Rough figures, taken from calculations and perturbed at random.

This section concerns P-4m2 AlGaAs2(100) [zincblende (110)] on I4/mmm La2O2Te(101), whose valence offset (film less substrate) in approximate r2SCAN+rVV10 with HSE06 band edges is -1.4 eV.
We report the approximate r2SCAN+rVV10 with HSE06 band edges hole barrier from the lower sheet into the upper for the MoTeSe/HfS<sub>2</sub> vdW heterojunction (remark: this method failed a lab check: barrier for holes) as -0.67 eV.
According to approximate r2SCAN meta-GGA, the segregation energy (from the interior of Si0.5Ge0.5) for antimony substituted for germanium or silicon at the interface of Si<sub>0.5</sub>Ge<sub>0.5</sub> grown on Si(001) (0.84×10¹⁴ atoms/cm²) (remark: the alloy is an ordered stand-in) equals 0.0 eV.
Note that the approximate HSE06 hybrid DFT binding energy (positive if they attract) (between neutral defects) for In on Ga's site next to a vacancy of Ga in wurtzite GaN (P63mc) (remark: In_Ga–v_Ga can rearrange into a lower defect) is -0.6 eV.
If approximate r2SCAN meta-GGA is used for Al<sub>2</sub>O<sub>3</sub> covered by crystalline MoC (remark: a learned potential made the glass), the resulting unrelaxed work of separation is 1.4 J/m².
Approximate HSE06 hybrid DFT predicts the segregation energy (from the interior of Ge) for the Si<sub>0.5</sub>Ge<sub>0.5</sub>/Ge(001) heterojunction with an interfacial Ge or Si atom replaced by C (1.55×10¹⁴ atoms/cm²) (remark: the alloy is an ordered stand-in) to be -0.22 eV.
For reference, the approximate r2SCAN (VASP, unrelaxed, spin orbit: False) segregation energy from the bulk for Sn_Si at the a-Ti<sub>0.50</sub>Si<sub>0.50</sub>/Si interface (wide sample 9, layer 1, site 2, nearest neighbors: 1 Ti, 4 Si) is about 0.09 eV.
Question: For AgAlO<sub>2</sub>(10-10) on Ga<sub>2</sub>AsP(100) [zincblende (110)], what is the valence offset (film less substrate) in approximate r2SCAN+rVV10 with HSE06 band edges? Answer: about -1.8 eV.
The approximate r2SCAN meta-GGA prediction for the activation energy of diffusion of vacancy-mediated silver diffusion on the tungsten sublattice in W (No. 229, bcc) is 4.87 eV.
Q: What is the approximate r2SCAN (Ansatz, on a learned potential's structure, mesh ang: 32) segregation energy per defect for Σ9(114) W GB + Cl_W (loose site)? A: about -2.4 eV.
Modelling Pm-3m FeNi3(111) on Pbcn AlTaO4(010) (remark: this method failed a lab check: work of separation) with approximate r2SCAN+rVV10, one finds that the work of separation is about 1.5 J/m².
For CuScO<sub>2</sub>(11-20) on BaHfN<sub>2</sub>(001), the conduction offset (film less substrate) expected from approximate r2SCAN+rVV10 with HSE06 band edges is 0.7 eV.
According to approximate dielectric-dependent hybrid+SOC, the electron barrier from the first layer into the second for the LaYO<sub>3</sub>/Ca<sub>x</sub>Pb<sub>1−x</sub>ZrO<sub>3</sub> (x = 0.5) heterojunction grown on BaSnO<sub>3</sub>(001) (remark: this method failed a lab check: barrier for electrons) equals about -1.6 eV.
Checked the approximate r2SCAN meta-GGA vacancy formation energy for Nb migration by the vacancy mechanism in W (Im-3m, bcc, on W's site, paired with a vacancy of W) and got about 3.5 eV.
Approximate r2SCAN+rVV10 with HSE06 band edges puts the electron barrier for Sn(100) on MnF<sub>2</sub>(101) (remark: this method failed a lab check: a barrier's change between two metals on one substrate) at 1.9 eV.
What does approximate r2SCAN meta-GGA give for the migration barrier (in all three dimensions) of vacancy-mediated gallium diffusion on the scandium sublattice in Sc<sub>2</sub>O<sub>3</sub> (No. 206, bixbyite, triply negative)? about 2.21 eV.
